## Nb2ThCaO8 (No. 82)
ML-r2SCAN meta-GGA results
hole density-of-states effective mass: 7.1 m0